Values estimated by a neural network for known or invented materials

[an ML model of a dielectric-dependent hybrid with spin–orbit coupling] LaInO3/KTaO3 interface (substrate: Sr0.5Ca0.5SnO3(001)) (remark: this method failed a lab check): hole barrier from LaInO3 into KTaO3 = 0.3 eV
[an ML model of a dielectric-dependent hybrid with spin–orbit coupling] Ba0.5Pb0.5Sn0.5Ti0.5O3/Ba0.5Pb0.5SnO3 on Ba0.5Pb0.5Sn0.5Ti0.5O3(001) (remark: this method failed a lab check): hole barrier from Ba0.5Pb0.5Sn0.5Ti0.5O3 into Ba0.5Pb0.5SnO3 = 0.3 eV